Estimates from a network trained on simulations for materials that may not exist

crystal, space group, functional, resistivity at 300 K [μΩ cm]
Al3Zn4Cu2Pd15, Ia-3, ML-PBEsol + spin-orbit coupling, 11.1
TmNi2Al5, Immm, ML-r2SCAN, 10.7
Sr2Zn11, I-43m, ML-r2SCAN, 22.2
CaAg2Ge, Fm-3m, ML-r2SCAN, 35.1